ordered Cd0.5Zn0.5S (P-4m2) | ML-HSE06 | n_max − n_min: 0.010
TaOI3 (Cmm2) | ML-HSE06 | n_max − n_min: 0.272